ML-r²SCAN gives HfRh₆Ga₅ (Cmmm, No. 65) a lightness (L*) of 74. ML-r²SCAN gives V₃W₂ (I4/mmm, No. 139) a lightness (L*) of 80. ML-r²SCAN predicts that Al6N5 (C2/m) has a lightness (L*) of 46. ML-r²SCAN gives Hf₃SnIr₈Os₆ (P2/c, No. 13) a lightness (L*) of 80. ML-r²SCAN gives V₃W₂Ni (P4/mmm, No. 123) a lightness (L*) of 82. ML-r²SCAN gives Ca₂IrZn₃Ge₄ (P4̄m2, No. 115) a lightness (L*) of 77. ML-r²SCAN predicts that Al3In2Si2 (P-1) has a lightness (L*) of 90. ML-r²SCAN predicts that La2SrIn9 (P4/mmm) has a lightness (L*) of 90. ML-r²SCAN predicts that LaScGa (P4/nmm, No. 129) has a lightness (L*) of 78. ML-r²SCAN predicts that Y3Co2Mg7 (Cmmm) has a lightness (L*) of 81. ML-r²SCAN gives La2Pt4Ga3Nb (P-4m2) a lightness (L*) of 77. ML-r²SCAN predicts that Y₃Zn₂Mg₂ (P1̄, No. 2) has a lightness (L*) of 78. ML-r²SCAN gives BaSrNi₂Sb₄ (Amm2, No. 38) a lightness (L*) of 72. ML-r²SCAN gives PrPd2Si2 (I4/mmm) a lightness (L*) of 74. ML-r²SCAN gives Mo₂RhPt (P4/mmm, No. 123) a lightness (L*) of 85. ML-r²SCAN predicts that Sr₂Pt₂In (C2/c, No. 15) has a lightness (L*) of 78. ML-r²SCAN predicts that Sc₃IrZn₂ (P6₃/mmc, No. 194) has a lightness (L*) of 75. ML-r²SCAN predicts that Rh₆InAs₄ (P6̄m2, No. 187) has a lightness (L*) of 76. ML-r²SCAN gives Mg5OAu6 (Immm) a lightness (L*) of 90. ML-r²SCAN predicts that Y₄ZnPt₃ (P4/mmm, No. 123) has a lightness (L*) of 73. ML-r²SCAN gives BaAuSn₂Ca (P3m1, No. 156) a lightness (L*) of 73. ML-r²SCAN predicts that Hf₂La₂Ge (P4/mbm, No. 127) has a lightness (L*) of 80. ML-r²SCAN predicts that HfBiS (Immm, No. 71) has a lightness (L*) of 75. ML-r²SCAN gives LuIr₃ (Pm3̄m, No. 221) a lightness (L*) of 87.